amorphous In71Ge7Te22 | ML-r2SCAN+rVV10 (remark: a learned potential made the glass) | energy of formation from the elements: -0.1 eV per atom
La2IrZn5 [P-6m2], (0001) surface | ML-RPBE | OH adsorption energy (RPBE): -1.5 eV